These calculated values have been blurred a little, so none is exact

{"formula": "α-Al2O3", "sg": "R-3c", "case": "Ca on Al's site next to Ge on Al's site", "xc": "approximate hybrid DFT (HSE06)", "remark": "some electrons of Ca_Al–Ge_Al(-4) may be the host's own; some electrons of Ge_Al(-3) may be the host's own", "E_bind (energy released on pairing) for Ca_Al^-1 + Ge_Al^-3 ⇌ (Ca_Al–Ge_Al)^-4 [eV]": -0.74}
{"formula": "rhombohedral LaAlO3", "sg": "R-3c", "case": "Hf on Al's site next to Mg on Al's site", "xc": "approximate hybrid DFT (HSE06)", "E_bind (energy released on pairing) for neutral pair from neutral constituents [eV]": 4.68}
{"formula": "monoclinic zirconia", "case": "F dopant on an O site complexed with a C dopant on an O site", "xc": "approximate hybrid DFT (HSE06)", "E_bind (energy released on pairing) for neutral pair from neutral constituents [eV]": 2.01}
{"formula": "α-quartz SiO2", "sg": "P3221", "case": "As on Si's site next to interstitial O", "xc": "approximate hybrid DFT (HSE06)", "E_bind (energy released on pairing) for neutral pair from neutral constituents [eV]": 2.35}
{"formula": "wurtzite GaN", "sg": "P63mc", "case": "Mg on Ga's site next to Mg on Ga's site", "xc": "approximate hybrid DFT (HSE06)", "E_bind (energy released on pairing) for Mg_Ga^-1 + Mg_Ga^0 ⇌ (Mg_Ga–Mg_Ga)^-1 [eV]": 0.17}
{"formula": "c-boron nitride", "case": "O dopant on a N site complexed with an O dopant on a N site", "xc": "approximate hybrid DFT (HSE06)", "E_bind (energy released on pairing) for Fermi energy at the conduction band edge [eV]": 1.26}
{"formula": "monoclinic hafnium oxide", "case": "Zr dopant on a Hf site complexed with a La dopant on a Hf site", "xc": "approximate hybrid DFT (HSE06)", "remark": "the host may rearrange around La_Hf(+2)", "E_bind (energy released on pairing) for La_Hf^+2 + Zr_Hf^0 ⇌ (La_Hf–Zr_Hf)^+2 [eV]": 0.01}
{"formula": "magnesium oxide", "case": "Mg vacancy defect complexed with a F dopant on an O site", "xc": "approximate hybrid DFT (HSE06)", "E_bind (energy released on pairing) for F_O^+1 + Vac_Mg^+1 ⇌ (F_O–Vac_Mg)^+2 [eV]": 0.33}
{"formula": "cadmium telluride", "case": "Cd vacancy defect complexed with a Cl dopant on a Te site", "xc": "approximate hybrid DFT (HSE06)", "E_bind (energy released on pairing) for Cl_Te^+1 + Vac_Cd^-2 ⇌ (Cl_Te–Vac_Cd)^-1 [eV]": 0.9}
{"formula": "germanium", "case": "substitutional Al atom complexed with a substitutional Al atom", "xc": "approximate hybrid DFT (HSE06)", "E_bind (energy released on pairing) for Al_Ge^-1 + Al_Ge^-1 + h⁺ ⇌ (Al_Ge–Al_Ge)^-1 [eV]": -0.73}